Surrogate-model predictions for possibly hypothetical materials (not calculations)

ML-r2SCAN meta-GGA run on Ho₄O₅ [#166] finished: heat of formation = -3.55 eV per atom
ML-HSE06 hybrid DFT run on amorphous Sb₂₂Si₆Se₇₂ (remark: a learned potential made the glass) finished: predicted E_g excluding tail states = 1.67 eV
ML-r2SCAN+U run on Fe₅Mg₂Li₃O₁₂ [#1] finished: conduction-band effective mass = 2.9 m0
ML-r2SCAN+rVV10 run on C₁₇H₁₄FIO₂S [#2] finished: predicted E_g = 3.20 eV
ML-r2SCAN meta-GGA run on MnZr₄(101) surface [#87] finished: vacuum work function = 3.46 eV
ML-HSE06 + SOC run on interface of GaAs with Al₀.₁₂₅Ga₀.₈₇₅As₀.₁₈₇₅Sb₀.₈₁₂₅, pseudomorphic on Hg₀.₁₈₇₅Cd₀.₈₁₂₅Se(110) (remark: this method failed a lab check) finished: conduction-band offset (Al₀.₁₂₅Ga₀.₈₇₅As₀.₁₈₇₅Sb₀.₈₁₂₅ minus GaAs) = 0.74 eV
ML-r2SCAN meta-GGA run on Al₂O₃ with a crystalline Al₃Ni overlayer (remark: a learned potential made the glass; this method failed a lab check) finished: effective workfunction Φ_eff = 3.64 eV
ML-HSE06 hybrid DFT run on Hg₈AuSb₁₅ [#83] finished: predicted E_g = 0.00 eV
ML-PBEsol + SOC run on SnPd₂La [#225] finished: room-temperature resistivity = 130 uOhm cm
ML-r2SCAN+rVV10 run on Mg(0001)/ZrSi₂(001) stack (remark: this method failed a lab check) finished: work of separation = 1.69 J/m^2
ML-r2SCAN meta-GGA run on Cu₂Mg₃Zr₃ [#63] finished: unscreened plasma frequency = 2.62 eV
ML-r2SCAN+rVV10 run on NbCrSe₄ (2L) (remark: this method failed a lab check) finished: work of separation = 0.347 J/m^2
ML-r2SCAN meta-GGA run on amorphous 37.9Ta₂O₅–55.2HfO₂–6.9ZrO₂ (mol%) (remark: a learned potential made the glass) finished: static dielectric constant ε_0 = 18.6
ML-r2SCAN meta-GGA run on Al₂O₃ with a largely disordered Zr₃Pt overlayer, with 7 O/nm² at the interface (remark: a learned potential made the glass) finished: unrelaxed W_sep = 3.00 J/m^2
ML-r2SCAN meta-GGA run on NbZrBiO₆ [#163] finished: predicted E_g = 2.31 eV
ML-r2SCAN meta-GGA run on ZrZn in contact with InGaAs₂(110) finished: specific interfacial energy = -0.16 J/m^2